ML estimates for materials that may not exist (not calculations):

[ML-HSE06] KLaCu2B2Se6 in No. 147: predicted band-gap energy = 2.6 eV
[ML-r2SCAN+rVV10] SnSbSe2I in P321 (remark: without LO-TO splitting): highest phonon wavenumber at q = 0 (without LO–TO splitting) = 187 1/cm
[ML-r2SCAN+rVV10] (10-10) SnSb4Se4 surface in No. 164: work function Φ = 4.5 eV
[ML-r2SCAN+U and HSE06] AgInCr4Se8 in No. 216: electronic dielectric constant = 9